Machine-learning estimates, not calculations

Task: estimate the ML-r2SCAN+rVV10 result for Fm-3m Al(100) on I-4 Cu2ZnGeTe4(100) (remark: this method failed a lab check: work of separation).
Answer: work of separation per unit area 0.9 J/m²